compound & space group & case & functional & remark & result \\
\hline
tetragonal Pd$_{2}$La$_{2}$O$_{5}$ & P4$_{2}$/m, tetragonal & hydrogen in an interstitial position & ML-DD-RSH-CAM & further charges may be stable & charge-state transition level (0/1-) referenced to the VBM 2.96 eV \\
Rh2GeSi & F-43m & - & ML-DFT-r2SCAN & - & shear modulus G 29.8 GPa \\
monoclinic PtCd$_{7}$Ni$_{16}$Ge$_{8}$Se$_{24}$S$_{8}$ & Cm, monoclinic & - & ML-HSEsol & - & estimated band gap E$_{g}$ 0.97 eV \\
orthorhombic PdCuBiS$_{3}$(1 0 2) & P2$_{1}$2$_{1}$2$_{1}$, orthorhombic & - & ML-r2SCAN+rVV10 & - & surface energy 0.68 J m-2 \\